Surrogate-model predictions

V_C-mediated In_C diffusion in 3C-SiC (space group F-43m) (q = 0) was studied in surrogate DFT (r2SCAN), where its migration barrier equals 5.65 eV.
Within surrogate DFT (r2SCAN), V_O-mediated C_O diffusion in zircon-type HfSiO4 (space group I41/amd) (q = +2) is found to have a migration barrier of 2.1 eV.
V_B-mediated Sr_B diffusion in zinc-blende BAs (space group F-43m) (q = +2) was studied in surrogate hybrid DFT (HSE06), where its migration barrier equals 3.85 eV.
Within surrogate hybrid DFT (HSE06), N_i diffusion in rhombohedral LaAlO3 (space group R-3c) (q = -3) is found to have a migration barrier of 1.76 eV.
Within estimated DFT (r2SCAN), N_i diffusion in AlAs (q = +1) is found to have a migration barrier of 1.66 eV.
Within ML-DFT (r2SCAN), Cl migration by the vacancy mechanism in Ni (space group Fm-3m) (fcc, on Ni's site, paired with a vacancy of Ni) is found to have a migration barrier of 1.23 eV.
Te_i diffusion in Ge (q = 0) was studied in ML-DFT (r2SCAN), where its migration barrier equals 1.29 eV.
Co_i diffusion in anatase TiO2 (space group I41/amd) (q = +2) was studied in estimated DFT (r2SCAN), where its migration barrier equals 0.83 eV.
Co_i diffusion in cuprite Cu2O (space group Pn-3m) (q = +2) was studied in ML-estimated DFT (r2SCAN), where its migration barrier equals 0.52 eV.
P_i diffusion in GaSb (q = +1) was studied in ML-estimated DFT (r2SCAN), where its migration barrier equals 0.65 eV.
V_Si-mediated Mo_Si diffusion in C54 TiSi2 (space group Fddd) was studied in ML-DFT (r2SCAN), where its migration barrier equals 2.01 eV.
Within ML-estimated DFT (r2SCAN), Pd_i diffusion in rutile GeO2 (space group P42/mnm) (q = +1) is found to have a migration barrier of 0.44 eV.
Within ML-predicted DFT (r2SCAN), P_i diffusion in bulk 2H-WSe2 (space group P63/mmc) (q = +1) is found to have a migration barrier of 1.13 eV.
Within ML-predicted DFT (r2SCAN), V_O-mediated Se_O diffusion in zircon-type ZrSiO4 (space group I41/amd) (q = 0) is found to have a migration barrier of 3.83 eV.
Al_i diffusion in monoclinic ZrO2 (space group P21/c) (q = -1) was studied in estimated DFT (r2SCAN), where its migration barrier equals 2.2 eV.
Within surrogate hybrid DFT (HSE06), Zr_i diffusion in rhombohedral LiTaO3 (space group R3c) (q = +2) is found to have a migration barrier of 2.28 eV.
Within ML-estimated hybrid DFT (HSE06), C migration by the interstitial mechanism in SiO2 (space group P3221) (α-quartz, charge -2) is found to have a migration barrier of 2.18 eV.
Within surrogate DFT (r2SCAN), Br migration by the vacancy mechanism in TiC (space group Fm-3m) (rock-salt, on Ti's site, paired with a vacancy of Ti) is found to have a migration barrier of 4.96 eV.
Within surrogate DFT (r2SCAN), W migration by the interstitial mechanism in BeO (space group P63mc) (wurtzite, charge +6) is found to have a migration barrier of 3.63 eV.
V_Ca-mediated Ta_Ca diffusion in fluorite-type CaF2 (space group Fm-3m) (q = -2) was studied in estimated DFT (r2SCAN), where its migration barrier equals 2.52 eV.
Within ML-estimated DFT (r2SCAN), V_Zn-mediated Nb_Zn diffusion in ZnTe (q = -2) is found to have a migration barrier of 1.5 eV.
Within estimated DFT (r2SCAN), Se_i diffusion in θ-Al2O3 (space group C2/m) (q = +2) is found to have a migration barrier of 0.66 eV.
Fe_i diffusion in AlN (q = +3) was studied in ML-estimated DFT (r2SCAN), where its migration barrier equals 2.13 eV.
Within ML-estimated DFT (r2SCAN), B_i diffusion in polar orthorhombic HfO2 (space group Pca21) (q = -3) is found to have a migration barrier of 1.41 eV.